{"formula": "amorphous Nb0.8Si0.2O1.6 on GaN", "xc": "ML-r2SCAN with hybrid band edges", "remark": "a learned potential made the glass; this method failed a lab check", "CBO (barrier for electrons) [eV]": 0.84}
{"formula": "monoclinic C₁₆H₁₅N₃O₂", "sg": "Cc", "xc": "ML-r2SCAN+rVV10", "effective mass (holes) [mₑ]": 10.4}
{"formula": "monoclinic Tm₃S₄Cl", "sg": "Cc", "case": "(010) facet", "xc": "ML-r2SCAN", "surface energy γ [J m⁻²]": 0.66}
{"formula": "tetragonal LaIrSn₆", "sg": "P4/mmm", "xc": "ML-r2SCAN", "formation energy from the elements [eV per atom]": -0.31}
{"formula": "interface of GaP₀.₆₈₇₅As₀.₃₁₂₅ with In₀.₁₈₇₅Al₀.₈₁₂₅As₀.₄₃₇₅P₀.₅₆₂₅ grown on GaAs₀.₈₁₂₅P₀.₁₈₇₅(110)", "xc": "ML-HSE06 + SOC", "remark": "this method failed a lab check", "conduction band offset of In₀.₁₈₇₅Al₀.₈₁₂₅As₀.₄₃₇₅P₀.₅₆₂₅ with respect to GaAs₀.₃₁₂₅P₀.₆₈₇₅ [eV]": -0.26}
{"formula": "monoclinic SbCr₄TeS₈", "sg": "P2₁", "xc": "ML-r2SCAN+U", "predicted E_g [eV]": 0.19}
{"formula": "monoclinic RbScAs₂O₇", "sg": "P2₁/c", "case": "(010) facet", "xc": "ML-r2SCAN", "ionization potential [eV]": 6.88}
{"formula": "Ba8MgPtAu2", "sg": "P2/m", "xc": "ML-r2SCAN", "formation energy from the elements [eV per atom]": -0.44}
{"formula": "orthorhombic SrAl₂S₄", "sg": "Fddd", "case": "phosphorus substitutional on sulfur", "xc": "ML-r2SCAN with HSE06 band edges", "remark": "further charges may be stable", "charge-state transition level (-/0) referenced to the VBM [eV]": 1.97}
{"formula": "Pd (001) coating on Li₂SiO₃ (100)", "xc": "ML-r2SCAN+rVV10", "remark": "this method failed a lab check", "ideal work of separation [J m⁻²]": 0.71}
{"formula": "monoclinic HfSn₄O", "sg": "C2/c", "case": "(111) facet", "xc": "ML-r2SCAN+rVV10", "surface energy γ [J m⁻²]": 0.65}
{"formula": "CdS", "sg": "P63mc", "case": "(10-13) surface", "xc": "ML-PBEsol", "surface energy γ [J m⁻²]": 0.55}